CsBaAsO4 (space group Pna21) by ML-r²SCAN -> hole mass 11.0 m_e
In3GaO6 (space group Pnma) by ML-r²SCAN, averaged at 300 K, over all directions -> mean hole mass 4.9 mₑ
Fr4IrO4 (space group C2/m, No. 12) by ML-r²SCAN+rVV10 -> hole mass 16.5 m_e
NaCrF6 (space group P3221) by ML-r²SCAN+U -> hole mass 20.6 m_e
CaCdW2SO7 (space group P63mc, No. 186) by ML-r²SCAN -> hole mass 5.2 m_e
YZr2F11 (space group Ibam, No. 72) by ML-r²SCAN -> hole mass 9.6 m_e
Ba6N3H2I (space group P-3m1) by ML-r²SCAN -> hole mass 2.12 m_e
C15H16ClNO2S (space group P-1, No. 2) by ML-r²SCAN+rVV10 -> hole mass 11.8 m_e
LiTl3F6 (space group Fm-3m) by ML-r²SCAN -> hole mass 2.77 m_e
Zr4NbMo12SbO48 (space group P3, No. 143) by ML-r²SCAN+rVV10 -> hole mass 13.0 m_e
C15H13BrO7Cr (space group P-1, No. 2) by ML-r²SCAN+rVV10 -> hole mass 25.3 m_e
La3Nb21SnPtO37 (space group C2, No. 5) by ML-r²SCAN+rVV10, averaged at 300 K -> mean hole mass 6.7 mₑ